# Properties predicted by machine learning for possibly hypothetical materials (not calculations)

According to ML-HSE06 hybrid DFT, amorphous GeSiSbTeSe (atomic ratio Ge:Si:Sb:Te:Se = 37:17:8:10:28) (remark: a learned potential made the glass) has a predicted band gap excluding tail states of 1.57 eV. According to ML-HSE06 hybrid DFT, Co2Pd2O7 [Fd-3m] has a predicted bandgap energy of 0.03 eV. According to ML-r2SCAN meta-GGA, Mg4Pt2Zn [I4/mmm] has a plasma frequency ω_p of 5.90 eV. According to ML-r2SCAN+rVV10 with HSE06 band edges, Cu(111) bonded to LiF(001) has a barrier height Φ_Bn of 6.43 eV. According to ML-HSE06 + spin-orbit coupling, Al0.8125Ga0.1875P/Al0.3125Ga0.6875P on Al0.25Ga0.75As(001) (remark: this method failed a lab check) has a valence band step from Al0.3125Ga0.6875P to Al0.8125Ga0.1875P of -0.31 eV. According to ML-r2SCAN meta-GGA, Zn6GeO8 [Fm-3m] (at 300 K) has a lattice contribution to thermal conductivity in the isotopically pure limit of 5.6 W m-1 K-1. According to ML-r2SCAN+rVV10, amorphous B34La6O60 (remark: a learned potential made the glass) has a ρ of 3.00 g/cm³. At the ML-r2SCAN meta-GGA level, MnGa4AgGePd [Pnma] shows a formation enthalpy of -0.14 eV atom⁻¹. According to ML-r2SCAN on a learned potential's paths, vacancy-mediated Lu self-diffusion in Lu3Sc5O12 [Ia-3d] (ion charge: 3, path: the easiest) has a barrier height for migration of 2.46 eV. According to ML-r2SCAN+rVV10, Ba2SnAs2 [P21/c] (remark: without LO-TO splitting) has a highest optical phonon frequency at Γ of 221 cm^-1. According to ML-r2SCAN meta-GGA, CaZnPdO4 [P6_3] (at 300 K) has a lattice contribution to thermal conductivity in the isotopically pure limit of 9.2 W m-1 K-1. At the ML-r2SCAN+rVV10 with HSE06 band edges level, Ir(001) on LaInO3(100) (orthorhombic perovskite structure) shows a barrier height Φ_Bn of 1.76 eV. According to ML-HSE06 hybrid DFT, Ba7Hf4O13(O2)2 [C2/c] has a high-frequency dielectric constant of 3.76. According to ML-r2SCAN meta-GGA, NaBBaF6 [P3] has an electron effective mass m* of 0.61 mₑ. At the ML-r2SCAN+U level, SrCaTeO4 [C222_1] shows a formation enthalpy of -2.43 eV atom⁻¹. At the ML-r2SCAN+rVV10 level, amorphous SnTeS (atomic ratio Sn:Te:S = 3:61:36) (remark: a learned potential made the glass) shows a Young's modulus (Y) of 18.0 GPa. At the ML-r2SCAN+rVV10 level, V(110) bonded to rutile-type GeO2(110) (remark: this method failed a lab check) shows a work of separation W_sep of 3.27 J/m². At the ML-r2SCAN meta-GGA level, Hf3In3Fe6B3C2 [P-6m2] shows a formation enthalpy of -0.27 eV atom⁻¹. At the ML-r2SCAN+rVV10 level, amorphous GeAsSe (atomic ratio Ge:As:Se = 31:16:53) (remark: a learned potential made the glass) shows a Young's modulus (Y) of 21.4 GPa. At the ML-r2SCAN meta-GGA level, K2Ba3O4 [R-3m] shows a total (electronic + ionic) dielectric constant of 23.4. According to ML-r2SCAN+U and HSE06, Mg2(SeO3)F2 [Pnma] has a high-frequency dielectric constant of 2.63. At the ML-r2SCAN meta-GGA level, amorphous CoHfB (atomic ratio Co:Hf:B = 56:13:31) (remark: a learned potential made the glass) shows a ρ of 9.62 g/cm³. According to ML-r2SCAN meta-GGA, Hf2NiPdSn2 [Pm] has a high-frequency dielectric constant of 19.4. According to ML-r2SCAN meta-GGA, Ba(SCN)2 [C2/c] has a total (electronic + ionic) dielectric constant of 6.39.